Estimates, from a fitted model

For each compound: ML-estimated band gap E_g [electron volts]; ML-estimated formation enthalpy [eV/atom]; ML-estimated average volume per atom [Å³/atom]; ML-estimated total thermal conductivity [W/mK]; ML-estimated static dielectric constant
Sr3Be2ZnSe3S3 3.19 -1.7 22.4 1.36 11
C9Co2N7Rb2 4.24 0.05 17.81 2.99 5.2
BI2NaO3Zn2 5.23 -1.8 22.9 1.84 5.5
Gd1.9Y0.1Si2O7 6.64 -3.6 12.49 2.55 11
Na2MnGe1.4Si0.6Se6 2.03 -0.77 26.3 0.91 10
NiS0.01O0.99 3.74 -1.2 9.12 24.4 12
beryllium zinc selenide (BeZn4Se5) 3.11 -0.9 21.4 5.0 9
monoclinic As9Hf4.2Mn2.8S20 (space group P2_1) 1.68 -0.8 22.8 1.29 17
GeI20Rb6Ru3 0.99 -0.80 39.6 0.454 7.9
Cr2Mg2Na2O15S2 2.82 -2.0 12.85 2.76 6.1
GeMg6O8 6.45 -2.9 9.75 9.0 8
thulium dysprosium vanadium oxide (Tm0.35Dy0.65VO4) 3.60 -3.2 13.29 6.3 11
hafnium scandium oxide (HfSc2O5) 5.43 -3.9 12.76 7.1 14
gadolinium neodymium oxide (Gd0.8Nd1.2O3) 5.05 -3.8 15.37 2.12 22
Na1.7K0.3ZnGe2S6 3.00 -0.9 23.4 1.19 8
O3Se2 3.82 -0.78 15.99 2.85 9
Ca1.98Sr0.02TiSi2O8 4.51 -3.3 12.37 2.39 21
Y2GeBr2 (space group P-3m1) 0.68 -1.7 29.0 1.82 16
Bi2GeS8Sr3 1.68 -1.2 25.1 0.63 27
MnNi2O6Te 2.18 -1.5 10.65 5.5 12
barium titanium calcium oxide (Ba6TiCa6O14) 4.29 -3.2 16.87 1.47 21
Ti0.92Ge0.08O2 3.25 -3.2 10.89 4.55 52
Te0.6S0.4 1.19 0.00 28.8 1.63 25
barium lithium tin oxide (BaLi2SnO4) 4.31 -2.4 13.50 2.86 11